* V12PtAl3 (Pmmm): ML-r²SCAN predicted band gap 0.00 eV
* Co<sub>2</sub>Ni<sub>8</sub>SbPd<sub>4</sub>Pt (P-6m2): ML-r²SCAN predicted band gap 0.00 eV
* Si7GeC8 (P4mm): ML-TASK predicted band gap 2.04 eV
* Zn2CdBi2Sb4 (Pna21), (101) surface, from the bulk band edges: ML-r2SCAN+rVV10 ionization energy 4.40 eV
* Ta<sub>3</sub>Sn/zinc oxide (10-10): ML-r2SCAN with HSE06 band edges (remark: this method failed a lab check) electron barrier -0.14 eV
* As₂BiInOPt (#65), (0 1 0) surface plane: ML-r²SCAN work function 4.30 eV
* CoMgB4 (Pbam): ML-r²SCAN formation energy -0.17 eV/atom
* C<sub>14</sub>H<sub>13</sub>N<sub>3</sub>O<sub>6</sub> (P2<sub>1</sub>): ML-DD-RSH-CAM with spin-orbit coupling predicted band gap 4.75 eV